In3AsSe6 in P-1, O on As's site, in the growth that favours it most
functional: ML-r²SCAN+rVV10 with HSE06 band edges
remark: further charges may be stable
formation energy for E_F in the middle of the band gap: 1.48 eV